Estimates, from a fitted model

# ML-estimated ionization energy [eV]; ML-estimated Debye temperature [K]; ML-estimated static dielectric constant; ML-estimated band gap [electronvolts]; ML-estimated average volume per atom [Å³ per atom]
InCl₃ | 8.96 170 6.4 5.10 26.5
Cu₀.₈₃Li₁.₁₇SnS₃ | 5.76 290 10.0 1.53 20.7
ScPS₃ [C2/m, No. 12] | 6.71 270 11.2 2.22 21.9
BaCoOF | 3.37 280 16.8 1.60 16.02
Zn₁.₆Sn₀.₄N₂ | 5.52 470 13.3 1.49 12.04
Zn₀.₆S₀.₅₅Ga₀.₄P₀.₄₅ | 6.35 360 10.0 2.52 20.0
InAl₂Ca₃P₅ | 4.56 380 15.9 1.74 22.4
Cd₃SiSe₄S | 6.45 200 10.0 2.35 25.4